Calculated results with some random noise added

Within approximate HSE06, the nearest-neighbour configuration of Al at a site normally held by Ga and the N interstitial in wurtzite GaN is found to have a complex binding energy, Al_Ga(0) + N_i(+1) → Al_Ga–N_i(+1) of 0.11 eV.
Interstitial C next to interstitial C in 4H-SiC was studied in approximate HSE06, where its stabilization energy of the pair in C_i(+1) + C_i(+1) → C_i–C_i(+2) equals 3.66 eV.
Within approximate HSE06, the Sr_Hf-Ta_Hf pair in polar orthorhombic HfO2 (remark: some electrons of Sr_Hf–Ta_Hf(-5) may be the host's own; Sr_Hf–Ta_Hf(-5) may not be converged; some electrons of Ta_Hf(-3) may be the host's own) is found to have a binding energy of the -5 complex of -0.53 eV.
A nearest-neighbor pair of nitrogen in place of one oxygen atom and magnesium at an aluminum site in θ-Al2O3 was studied in approximate HSE06, where its neutral binding energy equals 1.13 eV.
Within approximate HSE06, Si on Zr's site next to Ti on Zr's site in monoclinic ZrO2 in P21/c (remark: the host may rearrange around Si_Zr–Ti_Zr(+2)) is found to have a charge-conserving binding energy for Si_Zr(+1) + Ti_Zr(+1) → Si_Zr–Ti_Zr(+2) of 0.04 eV.
Within approximate HSE06, the nearest-neighbour configuration of N at an interstitial site and Bi substituting for Si in silicon is found to have a binding energy of the complex formed via Bi_Si(+1) + N_i(+1) → Bi_Si–N_i(+2) of 0.02 eV.